Estimated by a model fitted to DFT

{"formula": "silicon", "case": "nearest-neighbor Pd_Si–Liᵢ pair", "xc": "ML-predicted HSE", "binding energy Eb (Pd_Si⁻ + Liᵢ⁺ + e⁻ -> (Pd_Si-Liᵢ)⁻, positive if bound) [eV]": 0.9}